Every entry in this file is a machine-learned estimate of what the listed functional would return, not a calculated or measured result. Some random noise has been added.

We consider Na substituting for C directly beside a single Te atom replacing C in diamond (remark: all defects neutral), for which the surrogate HSE06 pairwise binding energy is 8.67 eV.
Method: surrogate r2SCAN+rVV10; property: interfacial work of separation (both surfaces relaxed, impurity retained by the one that binds it more strongly); structure: Sb(0001)/tugarinovite-type WO2(111) with 3.6e14 H atoms per square centimetre between film and substrate (remark: this method has passed no lab check, and failed one on pairs that react); value: 0.51 J/m2.
Based on surrogate r2SCAN, the segregation energy (minimum dopant energy over interface sites minus its energy within the semiconductor) for an interface between Mo3Ge and Ge(111) containing substitutional In on the Ge site (remark: an idealized interface) is estimated at -1.0 eV.
The surrogate HSE06 neutral complex binding energy for Zn on the Ti sublattice immediately neighbouring the As-on-Ti substitution in tetragonal SrTiO3 is 3.32 eV.
